Surrogate-model predictions

surrogate HSE06 gives a nearest-neighbor pair of a Li interstitial and interstitial H in 4H-SiC (P63mc) (remark: shallow levels aren't counted) a transition level for +2/0 relative to the VBM of 1.22 eV.